Surrogate-model predictions

We ran surrogate r2SCAN+rVV10 on a film of cubic LaPt2(110) on tetragonal FePt(101) and found that its work of separation is 2.9 J m⁻². We ran surrogate r2SCAN+rVV10 on a film of rhombohedral NdAlO3(01-12) on cubic SrTiO3(110) and found that its work of separation is 1.7 J m⁻².